Properties predicted by machine learning for real and hypothetical materials.

According to ML-PBEsol+U, manganese(II) metaphosphate (MnP2O6) in P-1, no. 2 has an optical permittivity ε_opt of 2.8.
According to ML-HSE, CaY2O4 in Fd-3m, no. 227 has an optical permittivity ε_opt of 3.3.